Surrogate-model predictions

ML-r2SCAN+rVV10 gives CsCl-type HoMg(100)/orthorhombic AlGaN₂(110) [wurtzite (10-10)] (remark: this method failed a lab check: work of separation) a work of separation of 2.9 J/m².

ML-r2SCAN+rVV10 gives orthorhombic CaH₂(100)/rhombohedral SbI₃(0001) a work of separation of 0.31 J/m².

ML-r2SCAN+rVV10 predicts that CuAu-I-type MnPt(101)/orthorhombic YSi(010) has a work of separation of 2.43 J/m².

ML-r2SCAN+rVV10 gives monoclinic CuAl(001)/tetragonal Cs₂HgO₂(001) (remark: this method failed a lab check: work of separation) a work of separation of 0.53 J/m².

ML-r2SCAN+rVV10 gives hexagonal NbB₂(10-11)/H-phase Ti₂AlN(10-10) a work of separation of 1.93 J/m².

ML-r2SCAN+rVV10 gives monoclinic BiVO₄(110)/tetragonal CaMoO₄(101) a work of separation of 1.36 J/m².

ML-r2SCAN+rVV10 gives rhombohedral NiS(02-21)/face-centered cubic Pt(111) a work of separation of 2.46 J/m².

ML-r2SCAN+rVV10 gives P41212 SiO2(001) on Pcca BiGaO3(100) a work of separation of 2.35 J/m².

ML-r2SCAN+rVV10 predicts that cubic ScS(100)/cubic FeNi₃(100) has a work of separation of 2.5 J/m².

ML-r2SCAN+rVV10 predicts that I4/m Nb5Te4(100) on P21/m TaSe3(10-2) has a work of separation of 0.38 J/m².

ML-r2SCAN+rVV10 predicts that orthorhombic Cu₂GeTe₃(010)/tetragonal HfSiS(001) has a work of separation of 0.31 J/m².

ML-r2SCAN+rVV10 predicts that trigonal La₂O₂S(01-11)/cubic BaO(100) has a work of separation of 0.77 J/m².

ML-r2SCAN+rVV10 gives rhombohedral TlSbTe₂(0001)/rhombohedral AgScO₂(01-12) a work of separation of 0.32 J/m².

ML-r2SCAN+rVV10 predicts that orthorhombic Cu₂SnTe₃(010)/orthorhombic RuSb₂(010) (remark: this method failed a lab check: work of separation) has a work of separation of 1.12 J/m².

ML-r2SCAN+rVV10 gives P212121 ZnO2H2(001) on Pm-3m CsPbF3(110) a work of separation of 0.59 J/m².

ML-r2SCAN+rVV10 predicts that Im-3m Ta(100) on P63/mmc NbSe2(0001) has a work of separation of 2.64 J/m².